# Machine-learning estimates for real and hypothetical materials (not simulated directly)

With ML-HSE06 on a learned potential's paths, we obtain for Mn vacancy diffusion in MnCr2O8 (manganese chromium oxide) (P-3, No. 147) (ion charge: 2, path: the easiest) an Em of 2.25 eV.
With ML-HSE06 on a learned potential's paths, we obtain for interstitial Co (Co_i) diffusion in YNbCo2Sb2 (yttrium niobium cobalt antimonide) (Pmn21, No. 31) (ion charge: 3, path: the easiest) an Em of 1.22 eV.
With ML-HSE06 on a learned potential's paths, we obtain for Sr vacancy diffusion in SrLu2O4 (strontium lutetium oxide) (Cmcm, No. 63) (ion charge: 2, path: the easiest) an Em of 1.18 eV.
With ML-r2SCAN on a learned potential's paths, we obtain for B vacancy diffusion in SrSn(BO3)2 (R-3, No. 148) (ion charge: 2, path: the easiest) an Em of 1.76 eV.
With ML-r2SCAN on a learned potential's paths, we obtain for interstitial Zn (Zn_i) diffusion in ZnVO3 (zinc vanadium oxide) (R-3, No. 148) (ion charge: 1, path: the easiest) an Em of 0.57 eV.
With ML-r2SCAN on a learned potential's paths, we obtain for Ni migration by the interstitial mechanism in HfNiRh2 (P4/mmm) (path: the easiest) an Em of 0.41 eV.
Calculations on interstitial Pd (Pd_i) diffusion in Pd2B (palladium boride) (Pnnm, No. 58) (path: the easiest) with ML-r2SCAN on a learned potential's paths yield an Em of 0.30 eV.
With ML-r2SCAN on a learned potential's paths, we obtain for interstitial N (N_i) diffusion in V3N2 (vanadium nitride) (R-3m, No. 166) (path: the easiest) an Em of 2.05 eV.